Gd2Cr3S12 (gadolinium chromium sulfide) (P-1) / ML-r²SCAN / effective electron mass in the c direction 4.7 m_e
MnSb3(PO4)6 (P1) / ML-r2SCAN+U / effective electron mass in the c direction 7.8 m_e